{"compound": "Al2Mg2N4Sr", "space_group": "P4/m", "method": "ML-DFT (r2SCAN)", "estimated electronic band gap [eV]": 3.0}
{"compound": "non-crystalline La0.4Al0.4Si0.12Ti0.08Ox", "method": "ML-DFT (r2SCAN)", "remark": "a learned potential made the glass", "form. energy [eV/atom]": -3.4}